Hf2ZrAs2 (R-3m) by ML-r2SCAN+rVV10 -> formation energy -1.10 eV atom⁻¹
CaGeSn2Te4 (P4mm) by ML-r2SCAN meta-GGA -> electronic contribution to the dielectric constant from r2SCAN 31.4
CdSnF6 (R-3), Co on Sn's site by ML-HSE06 hybrid DFT (remark: further charges may be stable) -> (0/-) level relative to the valence band maximum 2.65 eV
P41212 TeO2(101) on Fm-3m AgCl(110) by ML-r2SCAN+rVV10 (remark: this method failed a lab check) -> W_sep 0.53 J/m2